{"formula": "glassy Si36Se39S25", "xc": "ML-r2SCAN+rVV10", "remark": "a learned potential made the glass", "tensile modulus [GPa]": 15}